At the ML-r2SCAN+U+rVV10 level, Rb2CoMnBr6 (P4/nmm, #129) shows an estimated smallest valence-to-conduction band separation at the same k-point of 2.36 eV.
At the ML-DFT-HSE06 level, Al2Nb2O7 (C2/c) shows an estimated smallest valence-to-conduction band separation at the same k-point of 1.57 eV.
According to ML-DFT-r2SCAN, Na2Ca(S2)2 (I-42d, #122) has an estimated smallest valence-to-conduction band separation at the same k-point of 2.19 eV.
At the ML-r2SCAN+U level, P2W2O11 (P21/m, #11) shows an estimated smallest valence-to-conduction band separation at the same k-point of 2.89 eV.
According to ML-r2SCAN+U, Ag2Fe(AsO4)(CO3) (P21/m) has an estimated smallest valence-to-conduction band separation at the same k-point of 1.62 eV.
According to ML-DFT-HSE06, YTa2Co2BiSb2 (P3m1, #156) has an estimated smallest valence-to-conduction band separation at the same k-point of 1.44 eV.
At the ML-r2SCAN+rVV10 level, Ba2GeTe2S2 (P21/m) shows an estimated smallest valence-to-conduction band separation at the same k-point of 1.20 eV.
At the ML-DFT-r2SCAN level, KSrBeZnF10 (C2) shows an estimated smallest valence-to-conduction band separation at the same k-point of 0.61 eV.
At the ML-r2SCAN+rVV10 level, Li2CeI4Cl2 (C2/m, #12) shows an estimated smallest valence-to-conduction band separation at the same k-point of 0.87 eV.
According to ML-DFT-HSE06, CsHf6CBr14 (Cmce) has an estimated smallest valence-to-conduction band separation at the same k-point of 0.79 eV.
According to ML-r2SCAN+rVV10, Ga2Po7Te17 (Pnnm) has an estimated smallest valence-to-conduction band separation at the same k-point of 0.67 eV.
According to ML-DFT-HSE06, NiZnWO6 (P42nm, #102) has an estimated smallest valence-to-conduction band separation at the same k-point of 1.67 eV.
At the ML-DFT-HSE06 level, CuMgAlTe3 (Cc, #9) shows an estimated smallest valence-to-conduction band separation at the same k-point of 2.25 eV.
According to ML-DFT-HSE06, Sc3Ga5Te12 (P4/n) has an estimated smallest valence-to-conduction band separation at the same k-point of 1.16 eV.
At the ML-DFT-HSE06 level, Na2Ge3Se2O13 (R-3, #148) shows an estimated smallest valence-to-conduction band separation at the same k-point of 4.50 eV.
At the ML-r2SCAN+rVV10 level, C18H13Br (Pc, #7) shows an estimated smallest valence-to-conduction band separation at the same k-point of 2.53 eV.
At the ML-r2SCAN+rVV10 level, PaAs2O6F2 (P-3m1, #164) shows an estimated smallest valence-to-conduction band separation at the same k-point of 0.93 eV.
According to ML-DFT-HSE06, Pr4O4(AsO4)I (P42/m, #84) (remark: 4f levels left out) has an estimated smallest valence-to-conduction band separation at the same k-point of 4.69 eV.
According to ML-r2SCAN+rVV10, C8H12Cl4N4Pb (P21/c, #14) has an estimated smallest valence-to-conduction band separation at the same k-point of 2.88 eV.
According to ML-DFT-HSE06, C20H14CuS10 (P-1, #2) has an estimated smallest valence-to-conduction band separation at the same k-point of 0.92 eV.
At the ML-DFT-HSE06 level, LaSeF (P4/nmm) shows an estimated smallest valence-to-conduction band separation at the same k-point of 1.96 eV.
According to ML-r2SCAN+rVV10, C18H17IO2S (P-1, #2) has an estimated smallest valence-to-conduction band separation at the same k-point of 3.01 eV.
At the ML-DFT-HSE06 level, AgTiO(AsO4) (P21/c) shows an estimated smallest valence-to-conduction band separation at the same k-point of 3.62 eV.
According to ML-r2SCAN+U, Mn2GaVO6 (Pna21, #33) has an estimated smallest valence-to-conduction band separation at the same k-point of 1.41 eV.